Estimates, from a fitted model

# ML-estimated Poisson's ratio; ML-estimated bulk modulus [GPa]
Ti0.8Te0.2O2: 0.30, 128
IBr5: 0.26, 8.6
LaCo2Ge1.13Ni0.87: 0.33, 107
MnCu0.32SbPt0.68: 0.35, 97
Pr3Ni2Ga2N3: 0.29, 120
AlMn2Ga2: 0.24, 88
TaHoLa2O7: 0.26, 137
Fe0.92Co0.08Pd (P4/mmm, tetragonal): 0.32, 172
Ti2In2O7: 0.31, 207
V0.2Cr0.8: 0.29, 195
Pd2DyB2C: 0.34, 182
Ni2ZnHfN2: 0.31, 185
FeMn2B2: 0.23, 210
SrH2O2: 0.24, 31.8
Ru4Tm2O11 (C2/c, monoclinic): 0.33, 187
Fe3GeNO5: 0.33, 119
Al2O: 0.25, 113
Mg3Bi0.4975Sb0.7925Te0.01Pt0.7: 0.29, 60
Ti3Si0.7Ge0.3C2 (P63/mmc, hexagonal): 0.20, 176
DyKS2O8 (Pna21, orthorhombic): 0.28, 45.0
B2Co: 0.28, 255
Fe2Dy2BaO7: 0.30, 152
La3Nb0.9Sb0.1O7: 0.27, 110
Lu0.97Rh0.03: 0.25, 50
AlNbOTi3: 0.26, 172
LaMn2: 0.29, 55
SnO4: 0.25, 62
Ti3Al0.66Li0.44C1.8: 0.19, 145
CoCrZn (Fm-3m, cubic): 0.29, 161
Al0.07Ti0.93Fe2 (P63/mmc): 0.27, 189
ordered Hf1.5Ti1.5NbAs: 0.29, 133
Fe4ZnB2As: 0.27, 172